Estimated by a model fitted to DFT

* hexagonal Sc5Ge3 (10-11)/monoclinic HfTe3 (001) interface: surrogate r2SCAN+rVV10 interface separation energy 1.47 J m-2
* tetragonal InGaSb2 (100) [zincblende (110)]/TiO2 (110) (P4_2/mnm) interface: surrogate r2SCAN+rVV10 interface separation energy 0.63 J m-2
* P6/mmm AlB2(10-11) on Fm-3m PaAs(100): surrogate r2SCAN+rVV10 interface separation energy 1.82 J m-2
* orthorhombic Ru5Si3 (010)/tetragonal Ba2SnO4 (001) interface: surrogate r2SCAN+rVV10 (remark: this method failed a lab check: work of separation) interface separation energy 1.49 J m-2
* trigonal Ti3O (10-10)/hexagonal Ti2InN (0001) interface: surrogate r2SCAN+rVV10 interface separation energy 3.64 J m-2
* Mg (0001) deposited on tetragonal zirconia-structured ZrO2 (101): surrogate r2SCAN+rVV10 (remark: this method failed a lab check: a work of adhesion's change between two substrates) work of interfacial separation per unit area 0.75 J m-2
* B27-TiB (001)/bcc Li (110) interface: surrogate r2SCAN+rVV10 interface separation energy 2.09 J m-2
* orthorhombic Nb3B4 (001)/orthorhombic Rb2P3 (111) interface: surrogate r2SCAN+rVV10 (remark: this method failed a lab check: work of separation) interface separation energy 1.65 J m-2
* tetragonal Rb2CaH4 (001)/antifluorite Na2Te (111) interface: surrogate r2SCAN+rVV10 interface separation energy 0.32 J m-2
* rhombohedral Tl2O (0001)/rhombohedral InF3 (0001) interface: surrogate r2SCAN+rVV10 interface separation energy 0.39 J m-2
* Al (001) deposited on La2O3 (0001): surrogate r2SCAN+rVV10 (remark: this method failed a lab check: a work of adhesion's change between two substrates) work of interfacial separation per unit area 1.11 J m-2
* hexagonal NdGa2 (0001)/rhombohedral BaSnF6 (11-20) interface: surrogate r2SCAN+rVV10 (remark: this method failed a lab check: work of separation) interface separation energy 2.68 J m-2